Output of a DFT surrogate for known or invented materials (not calculations).

[ML-r²SCAN with HSE06's shift] amorphous As38Te31Se31 (remark: a learned potential made the glass; this method failed a lab check): estimated Tauc-plot optical bandgap = 0.98 eV
[ML-r²SCAN with HSE06's shift] amorphous 66.7WO₃-18.7Nb₂O₅-14.7La₂O₃ (mol%) (remark: a learned potential made the glass; this method failed a lab check): estimated Tauc-plot optical bandgap = 4.27 eV
[ML-r²SCAN with HSE06's shift] amorphous Ge46Se27S27 (remark: a learned potential made the glass; this method failed a lab check): estimated Tauc-plot optical bandgap = 1.10 eV
[ML-r²SCAN with HSE06's shift] amorphous silicon aluminum strontium oxynitride (Al/(Si+Al+Sr) = 0.34, Sr/(Si+Al+Sr) = 0.19, N/(N+O) = 0.67) (remark: a learned potential made the glass; this method failed a lab check): estimated Tauc-plot optical bandgap = 4.39 eV
[ML-r²SCAN with HSE06's shift] a-La₀.₆Al₀.₄O₁.₃₄₈N₀.₁₀₁ (remark: a learned potential made the glass; this method failed a lab check): estimated Tauc-plot optical bandgap = 4.36 eV
[ML-r²SCAN with HSE06's shift] amorphous Mg16Ge49Se35 (remark: a learned potential made the glass; this method failed a lab check): estimated Tauc-plot optical bandgap = 0.96 eV
[ML-r²SCAN with HSE06's shift] amorphous 82.8SiO₂-7.5Y₂O₃-9.7TiO₂ (mol%) (remark: a learned potential made the glass; this method failed a lab check): estimated Tauc-plot optical bandgap = 4.82 eV
[ML-r²SCAN with HSE06's shift] a-Co₁₂Se₆₈S₂₀ (remark: a learned potential made the glass; this method failed a lab check): estimated Tauc-plot optical bandgap = 1.47 eV
[ML-r²SCAN with HSE06's shift] amorphous 53.1CaO-13Sc₂O₃-21.5ZrO₂-12.4TiO₂ (mol%) (remark: a learned potential made the glass; this method failed a lab check): estimated Tauc-plot optical bandgap = 4.79 eV
[ML-r²SCAN with HSE06's shift] a-Sb₂₂Se₃₁Te₄₇ (remark: a learned potential made the glass; this method failed a lab check): estimated Tauc-plot optical bandgap = 0.69 eV
[ML-r²SCAN with HSE06's shift] amorphous 43SiO₂-33GeO₂-18ZnO-6TiO₂ (mol%) (remark: a learned potential made the glass; this method failed a lab check): estimated Tauc-plot optical bandgap = 4.85 eV
[ML-r²SCAN with HSE06's shift] amorphous 89.4GeO₂-6.4Al₂O₃-4.3TeO₂ (mol%) (remark: a learned potential made the glass; this method failed a lab check): estimated Tauc-plot optical bandgap = 4.71 eV
[ML-r²SCAN with HSE06's shift] a-Pb₀.₃₆B₀.₃₅Hf₀.₂₉O₀.₆₂₉N₀.₅₅₈ (remark: a learned potential made the glass; this method failed a lab check): estimated Tauc-plot optical bandgap = 2.93 eV
[ML-r²SCAN with HSE06's shift] amorphous Zn37Si22Ti22Al19 oxide (remark: a learned potential made the glass; this method failed a lab check): estimated Tauc-plot optical bandgap = 4.43 eV
[ML-r²SCAN with HSE06's shift] amorphous 72.6SiO₂-19Al₂O₃-8.3CaO (mol%) (remark: a learned potential made the glass; this method failed a lab check): estimated Tauc-plot optical bandgap = 6.69 eV
[ML-r²SCAN with HSE06's shift] amorphous 77TiO₂-23BaO (mol%) (remark: a learned potential made the glass; this method failed a lab check): estimated Tauc-plot optical bandgap = 4.26 eV
[ML-r²SCAN with HSE06's shift] a-As₃₅Al₃₄Se₃₁ (remark: a learned potential made the glass; this method failed a lab check): estimated Tauc-plot optical bandgap = 1.96 eV
[ML-r²SCAN with HSE06's shift] a-Ge₉Te₈₁Si₁₀ (remark: a learned potential made the glass; this method failed a lab check): estimated Tauc-plot optical bandgap = 0.67 eV
[ML-r²SCAN with HSE06's shift] amorphous 40.8Al₂O₃-42.3HfO₂-16.9SiO₂ (mol%) (remark: a learned potential made the glass; this method failed a lab check): estimated Tauc-plot optical bandgap = 5.95 eV
[ML-r²SCAN with HSE06's shift] amorphous Si67Hf22Co11 oxynitride with 16% N (remark: a learned potential made the glass; this method failed a lab check): estimated Tauc-plot optical bandgap = 4.69 eV
[ML-r²SCAN with HSE06's shift] a-Si₃₅Ge₄Se₅₁Y₁₀ (remark: a learned potential made the glass; this method failed a lab check): estimated Tauc-plot optical bandgap = 2.07 eV
[ML-r²SCAN with HSE06's shift] amorphous 66La₂O₃-34Nb₂O₅ (mol%) (remark: a learned potential made the glass; this method failed a lab check): estimated Tauc-plot optical bandgap = 4.70 eV
[ML-r²SCAN with HSE06's shift] amorphous 45.1GeO₂-22In₂O₃-32.9SiO₂ (mol%) (remark: a learned potential made the glass; this method failed a lab check): estimated Tauc-plot optical bandgap = 3.57 eV
[ML-r²SCAN with HSE06's shift] amorphous 57TeO₂-22ZrO₂-21SiO₂ (mol%) (remark: a learned potential made the glass; this method failed a lab check): estimated Tauc-plot optical bandgap = 3.83 eV
[ML-r²SCAN with HSE06's shift] a-Ge₄₄Se₃₁Te₂₅ (remark: a learned potential made the glass; this method failed a lab check): estimated Tauc-plot optical bandgap = 0.66 eV
[ML-r²SCAN with HSE06's shift] a-As₂₇Si₁₄Se₅₉ (remark: a learned potential made the glass; this method failed a lab check): estimated Tauc-plot optical bandgap = 1.85 eV
[ML-r²SCAN with HSE06's shift] amorphous La81Si19 oxynitride with 44% N (remark: a learned potential made the glass; this method failed a lab check): estimated Tauc-plot optical bandgap = 3.07 eV
[ML-r²SCAN with HSE06's shift] amorphous 32Ta₂O₅-28P₂O₅-40SiO₂ (mol%) (remark: a learned potential made the glass; this method failed a lab check): estimated Tauc-plot optical bandgap = 4.95 eV
[ML-r²SCAN with HSE06's shift] amorphous 74.2SiO₂-25.8Sc₂O₃ (mol%) (remark: a learned potential made the glass; this method failed a lab check): estimated Tauc-plot optical bandgap = 6.06 eV
[ML-r²SCAN with HSE06's shift] amorphous 79.3SnO₂-11.7Al₂O₃-8.9GeO₂ (mol%) (remark: a learned potential made the glass; this method failed a lab check): estimated Tauc-plot optical bandgap = 2.59 eV
[ML-r²SCAN with HSE06's shift] a-Al₀.₆₂Hf₀.₂Si₀.₁Mg₀.₀₈O₀.₉₀₈N₀.₄₆₈ (remark: a learned potential made the glass; this method failed a lab check): estimated Tauc-plot optical bandgap = 4.37 eV
[ML-r²SCAN with HSE06's shift] amorphous Al69Mg31 oxynitride with 87% N (remark: a learned potential made the glass; this method failed a lab check): estimated Tauc-plot optical bandgap = 3.56 eV